Crystal	Symmetry	System	Theory	Remark	Result
(111)-oriented MgZnFe$_{2}$Ir$_{2}$ surface	Fd-3m	-	ML-DFT (r2SCAN)	-	γ$_{surf}$ 1.88 J/m^2
Fe$_{9}$Mn$_{3}$O$_{16}$	P-1	-	ML-r2SCAN+U	-	bulk modulus K 173 GPa
largely disordered Zr$_{3}$Cu gate electrode on a-ZrO$_{2}$	-	-	ML-DFT (r2SCAN)	a learned potential made the glass; this method failed a lab check	effective gate work function φ$_{m}$,eff 3.65 eV
orthorhombic In$_{2}$W$_{3}$O$_{12}$	-	Cl$_\text{O}$	ML-r2SCAN with HSE06 band edges	further charges may be stable	transition level ε(+1/0) measured from the VBM 3.94 eV
trigonal germanium dioxide (10-10)/hexagonal silicon nitride (0001)	-	-	ML-r2SCAN+rVV10 with HSE06 band edges	-	ΔE$_{v}$ (GeO$_{2}$ relative to Si$_{3}$N$_{4}$) -2.40 eV
amorphous 67.5SiO$_{2}$–32.5Li$_{2}$O (mol%)	-	-	ML-r2SCAN+rVV10	a learned potential made the glass	density 2.36 g/cm3
Li$_{2}$PbSe$_{3}$	Cmc2$_{1}$	Pb$_\text{Li}$	ML-hybrid DFT (HSE06)	further charges may be stable	transition level ε(0/-1) measured from the VBM 1.56 eV
amorphous Ag$_{5}$Se$_{89}$Te$_{6}$	-	-	ML-r2SCAN with HSE06's shift	a learned potential made the glass; this method failed a lab check	predicted Tauc gap 1.02 eV
Zn$_{3}$MgO$_{4}$	I2$_{1}$3	-	ML-r2SCAN+U	-	predicted bandgap 1.91 eV
TaCuAgGe$_{2}$	Pm	-	ML-DFT-PBEsol	-	predicted bandgap 0.00 eV
CaCo$_{6}$Ga$_{6}$	Immm	-	ML-DFT (r2SCAN)	-	rigidity modulus 68 GPa
Na$_{7}$Cr$_{7}$InSeS$_{14}$	R-3m	-	ML-r2SCAN+rVV10	-	bulk modulus K 69 GPa
AcTa$_{7}$O$_{19}$	P-6c2	V$_\text{Ac}$ (q = 0), Ac-rich	ML-DFT (r2SCAN)	-	formation energy E$_{f}$ 13.97 eV
Hf$_{2}$Ag$_{3}$In$_{2}$	C2/m	-	ML-DFT (r2SCAN)	-	bare plasma frequency ω$_{pl}$ 3.49 eV
rhombohedral antimony telluride (0001) on top of orthorhombic zinc monoantimonide (001)	-	-	ML-r2SCAN+rVV10	this method failed a lab check	separation work 0.32 J/m^2
Hf3Fe8Ga	Pm	-	ML-DFT (r2SCAN)	-	bare plasma frequency ω$_{pl}$ 2.45 eV
Yb$_{3}$Si$_{5}$/O-terminated diamond(111) metal-semiconductor junction	-	-	ML-DFT (r2SCAN)	-	specific interfacial energy -5.69 J/m^2
Y$_{2}$OS$_{2}$	Immm	-	ML-DFT (r2SCAN)	-	lattice contribution to the thermal conductivity at 300 K (directional average, single isotope per element, r2SCAN + BTE) 9.2 W/(m·K)
RaMg$_{2}$N$_{2}$	P-3m1	N$_\text{i}$	ML-hybrid DFT (HSE06)	further charges may be stable	transition level ε(+1/0) measured from the VBM 1.16 eV
Ag2ZnSiS4	Pc	interstitial H, in the growth that favours it most	ML-r2SCAN with HSE06 band edges	further charges may be stable	defect formation energy at mid-gap 1.68 eV
LiCa$_{2}$Al$_{3}$Te$_{3}$S$_{4}$	Pmn2$_{1}$	-	ML-G0W0 with spin-orbit coupling	-	predicted bandgap 3.89 eV
amorphous Sb63W37 oxide	-	-	ML-r2SCAN+rVV10	a learned potential made the glass	E$_{form}$ -1.72 eV atom⁻¹
VW$_{3}$Co$_{8}$	Cmmm	-	ML-DFT (r2SCAN)	-	bare plasma frequency ω$_{pl}$ 2.87 eV
SrGe2P2	P42mc	-	ML-DFT (r2SCAN)	without LO-TO splitting	highest optical phonon frequency at Γ 368 1/cm
Ca$_{7}$Y$_{5}$Nb$_{4}$O$_{24}$	P1	-	ML-DFT (r2SCAN)	-	predicted bandgap 0.51 eV
K$_{2}$Zn$_{3}$GeP$_{4}$	C222	-	ML-DFT (r2SCAN)	-	optical dielectric constant calculated with r2SCAN 8.02
BiAl7Ge8Te28	P1	-	ML-hybrid DFT (HSE06)	-	formation energy -0.27 eV atom⁻¹
Ca$_{8}$Rh$_{2}$Ag	Cm	-	ML-DFT (r2SCAN)	-	predicted bandgap 0.00 eV
La4ZnSn4Pt	Pca21	-	ML-r2SCAN+rVV10, quasi-harmonic to first order	-	direction-averaged linear expansion coefficient α$_{L}$(300 K) computed with the r2SCAN functional 11.6 ppm/°C
CoMo$_{2}$S$_{4}$	C2/c	-	ML-r2SCAN+rVV10	-	lattice contribution to the thermal conductivity at 300 K (directional average, single isotope per element, r2SCAN + BTE) 7.6 W/(m·K)
InAs/In0.875Ga0.125P on InAs0.125P0.875(001)	-	-	ML-HSE06+SOC	this method failed a lab check	ΔE$_{v}$ (InAs relative to In$_{0.875}$Ga$_{0.125}$P) 0.50 eV
Y$_{0.5}$Bi$_{0.5}$Al$_{0.5}$Lu$_{0.5}$O$_{3}$/calcium titanate heterojunction grown on SrTiO$_{3}$(001)	-	-	an ML model of a dielectric-dependent hybrid+SOC	this method failed a lab check	ΔE$_{c}$ (CaTiO$_{3}$ relative to Y$_{0.5}$Bi$_{0.5}$Al$_{0.5}$Lu$_{0.5}$O$_{3}$) -1.27 eV